Estimates, from a fitted model

For each compound: ML-estimated highest phonon frequency ω_max [cm⁻¹]; ML-estimated Debye temperature Θ_D [K]
Rb$_3$GaI$_6$ is 185, 103
YbFe2Bi2 is 222, 166
Sr$_4$Cu$_2$SiH$_6$N$_2$F$_6$ is 1804, 351
LiNiC$_2$ is 1656, 474
Ca$_2$Zn$_3$V$_4$O$_{15}$ is 937, 405
GdHfGe is 205, 258
Bi$_2$C is 635, 139
CaY$_3$ is 161, 214
LaCuIF4 is 480, 230
La2W2.4Cr0.6O12 is 1010, 303
BaNi(MoO$_4$)$_2$ (space group No. 88) is 934, 327
ScZnSi is 375, 481
Sn$_3$Br$_8$ (space group No. 166) is 193, 123
DySeI is 198, 155
NiV$_2$S$_6$ is 427, 339
CaPtFe (space group No. 62) is 244, 242